Surrogate-model predictions

At the ML-estimated r²SCAN+rVV10 level, cubic SrS(100) covered by hexagonal SrPd5(10-10) (remark: this method failed a lab check: work of separation) shows a work of interfacial separation of 1.31 J m-2.

At the ML-estimated r²SCAN+rVV10 level, α-Ga(001) covered by L12 VIr3(100) shows a work of interfacial separation of 4.28 J m-2.

At the ML-estimated r²SCAN+rVV10 level, cubic LaMg2(110) covered by orthorhombic HfSi2(001) shows a work of interfacial separation of 2.33 J m-2.

At the ML-estimated r²SCAN+rVV10 level, Cd(0001) in contact with LiF(110) (remark: this method failed a lab check: a work of adhesion's change between two substrates) shows a work of separation (WoS) of 0.41 J m-2.

At the ML-estimated r²SCAN+rVV10 level, trigonal Te(10-10) covered by tetragonal ScVO4(100) shows a work of interfacial separation of 0.32 J m-2.

At the ML-estimated r²SCAN+rVV10 level, Fm-3m LaSe(100) on P42/mcm AgTaF6(001) (remark: this method failed a lab check: work of separation) shows a work of interfacial separation of 1.17 J m-2.

According to ML-estimated r²SCAN+rVV10, fcc Cu(111) covered by fcc Al(100) has a work of interfacial separation of 3.05 J m-2.

According to ML-estimated r²SCAN+rVV10, tetragonal MoSi2(101) covered by tetragonal CuAu(001) has a work of interfacial separation of 3.61 J m-2.